Surrogate-model predictions

Within ML-r²SCAN+rVV10 with HSE06 band edges, the GST (0001) (P-3m1)/zinc aluminate (110) (Fd-3m) heterojunction, coincidence cell 2 is found to have a valence-band offset (Ge2Sb2Te5 minus ZnAl2O4) of 3.27 eV.

Within ML-r2SCAN, a hafnium dihydride contact on diamond (100) is found to have an interfacial energy σ of 3.53 J/m².